Machine-learning estimates, not calculations

At the ML-r²SCAN+rVV10 level, hexagonal WS2(0001) with a C40 NbGe2(10-11) overlayer (remark: this method failed a lab check: work of separation) shows an interfacial work of separation of 0.4 J/m². According to ML-r²SCAN+rVV10, Rh(001) on an YSi(111) substrate (remark: this method has passed no lab check, and failed one on pairs that react) has an interfacial work of separation of 4.1 J/m². According to ML-r²SCAN+rVV10, Ni(111) on a Zr-terminated ZrB2(0001) substrate (remark: this method has passed no lab check, and failed one on pairs that react) has an interfacial work of separation of 5.1 J/m². According to ML-r²SCAN+rVV10, F-43m GaN(110) on Imm2 SrSi6N8(100) has an interfacial work of separation of 1.7 J/m². At the ML-r²SCAN+rVV10 level, Pb(001) on a Ti2N(110) substrate (remark: this method has passed no lab check, and failed one on pairs that react) shows an interfacial work of separation of 2.1 J/m². According to ML-r²SCAN+rVV10, orthorhombic Ge2ON2(100) with a fluorite-type NiSi2(110) overlayer (remark: this method failed a lab check: work of separation) has an interfacial work of separation of 2.5 J/m². At the ML-r²SCAN+rVV10 level, orthorhombic NbB(010) with a cubic DyH2(111) overlayer shows an interfacial work of separation of 2.7 J/m². According to ML-r²SCAN+rVV10, tetragonal CuGaTe2(110) with a rhombohedral CuInO2(01-12) overlayer has an interfacial work of separation of 0.9 J/m².